Rough figures, taken from calculations and perturbed at random.

In this work, the transition level above valence band (-1/-3) for an interstitial hydrogen atom next to a vacant magnesium site in B1 MgO at the approximate r2SCAN level is about 5.48 eV.
Density functional theory with approximate PBE0 puts the transition level above valence band (+3/+2) for a vacant oxygen site next to niobium on the hafnium site in monoclinic HfO2 (P2_1/c) at 3.9 eV.
Based on approximate HSE06, the transition level above valence band (-2/-3) for the carbon–vacancy pair in diamond-cubic Ge (Fd-3m) is estimated at 1.0 eV.
For a system consisting of magnesium on the silicon site next to magnesium on the silicon site in 4H-SiC (remark: Mg_Si–Mg_Si can rearrange into a lower defect), the approximate r2SCAN transition level above valence band (-1/-2) is about 1.22 eV.
Approximate HSE06 puts the transition level above valence band (+2/+1) for Ti on Si's site next to interstitial N in 4H-SiC (P63mc) (remark: Ti_Si–N_i can rearrange into a lower defect) at 0.54 eV.
For a system consisting of Be on B's site next to interstitial H in cubic BAs (F-43m), the approximate r2SCAN transition level above valence band (0/-2) is 1.66 eV.
[approximate PBE0] The transition level above valence band (-1/-2) for carbon on the silicon site next to boron on the silicon site in β-Si3N4 (P6_3/m) is about 4.6 eV.
Our approximate r2SCAN estimate of the transition level above valence band (+1/-1) for a vacant oxygen site next to germanium on the lanthanum site in hexagonal La2O3 is about 2.99 eV.
According to approximate PBE0, the transition level above valence band (-1/-3) for a vacant oxygen site next to hafnium on the aluminum site in theta-Al2O3 (remark: at or just beyond a band edge in HSE06) equals 6.78 eV.
Here the transition level above valence band (0/-2) for a vacant tin site next to fluorine on the oxygen site in rutile SnO2 (remark: the host may rearrange around F_O–v_Sn(0); F_O–v_Sn can rearrange into a lower defect) is given by approximate HSE06 as about 1.9 eV.
The approximate HSE06 prediction for the transition level above valence band (0/-1) of substitutional zinc next to substitutional selenium in diamond cubic Si (Fd-3m) (remark: at or just beyond a band edge in HSE06) is about 1.1 eV.
For zinc on the aluminum site next to zinc on the aluminum site in wurtzite AlN (P6_3mc), approximate HSE06 gives the transition level above valence band (+1/0) as 0.69 eV.
For a system consisting of carbon on the oxygen site in α-Al2O3, the approximate HSE06 transition level above valence band (+3/+2) is 2.4 eV.
Entry for an oxygen divacancy in monoclinic hafnium zirconium oxide (HfZrO4) (Pc, atomically ordered alloy): approximate PBE0 transition level above valence band (0/-2) = 5.60 eV.
